Ca$_{6}$Ge$_{2}$Si (#71) by ML-DFT-r2SCAN => ion-clamped dielectric constant 13
Ba$_{0.5}$Pb$_{0.5}$ZrO$_{3}$/NaSbO$_{3}$ heterojunction on a (001) LaAl$_{0.75}$Sc$_{0.25}$O$_{3}$ substrate by an ML model of a dielectric-dependent hybrid+SOC (remark: this method failed a lab check) => VBO (Ba$_{0.5}$Pb$_{0.5}$ZrO$_{3}$ relative to NaSbO$_{3}$) 1.7 eV